## amorphous Hf89Al11 oxide
ML-DFT-r2SCAN results
remark: a learned potential made the glass
dielectric constant κ (static): 18.2

## barium indium selenide (BaIn2Se4) in Fddd, No. 70, Tm at the In position (TmIn), optimal growth conditions for forming the defect
ML-r2SCAN+rVV10 with HSE06 band edges results
remark: further charges may be stable
formation energy (EF = Eg/2): 0.90 eV

## a-SiO2/a-HfO2 interface with Ba–Eu oxide interlayer (cation ratio 50:50)
ML-DFT-r2SCAN results
remark: a learned potential made the glass; this method failed a lab check; the HfO2 is largely crystalline
threshold voltage shift ΔVth: -0.968 V

## aluminum chromium titanium selenide (AlCr3TiSe8) in R3m, No. 160, at T = 300 K
ML-DFT-r2SCAN results
isotopically pure lattice thermal conductivity: 8.3 W/m·K

## rubidium lead palladium bromide (Rb2Pb2PdBr8) in C2/m, No. 12
ML-r2SCAN+rVV10 results
electron band mass: 2.52 m₀

## lithium copper magnesium sulfide (LiCuMg3S4) in R3m, No. 160
ML-r2SCAN and r2SCAN+rVV10 results
ε(0): 10.5

## LaPdPt2Al2 in P-3m1
ML-DFT-r2SCAN results
ħω_p: 4.98 eV

## amorphous Si90La10 oxide
ML-DFT-r2SCAN results
remark: a learned potential made the glass
dielectric constant κ (static): 5.22

## Al2K3Te6P3S6 in P1, No. 1
ML-DFT-HSE06 results
predicted Eg: 1.99 eV

## strontium zinc selenide (SrZnSe2) in I-42d, No. 122, Pr at the Sr position (PrSr)
ML-r2SCAN+rVV10 with HSE06 band edges results
remark: further charges may be stable; 4f levels left out
charge-state transition level (+/0) referenced to the VBM: 2.42 eV

## GaBa4ON3 in P-1, No. 2, (100) face
ML-DFT-r2SCAN results
surface formation energy: 0.43 J m-2

## crystalline NbN on top of Al2O3
ML-DFT-r2SCAN results
remark: a learned potential made the glass; this method failed a lab check
effective work function: 3.42 eV

## CuPd (110) in contact with B2O3 (01−11)
ML-r2SCAN+rVV10 with HSE06 band edges results
n-type Schottky barrier height: 3.50 eV

## monolayer ZrS3/Au (110)
ML-r2SCAN+rVV10 results
unrelaxed work of separation W_sep: 0.71 J m-2

## monolayer MoSe2/Ta2Se
ML-r2SCAN+rVV10 with HSE06 band edges results
remark: this method failed a lab check
n-type Schottky barrier height: 0.29 eV

## amorphous Hf77Al23 oxynitride with 50% N
ML-r2SCAN+rVV10 results
remark: a learned potential made the glass
formation energy relative to the pure elements: -2.59 eV atom⁻¹